Approximate values from a learned model for materials that may not exist

compound	theory	remark	effective work function [eV]
TiSi3/amorphous HfO2 interface	ML-DFT (r2SCAN)	a learned potential made the glass; this method failed a lab check	3.84